According to ML-r2SCAN+rVV10, CuInZrSe2S [Cmcm] has a widest phonon gap of 7 cm-1.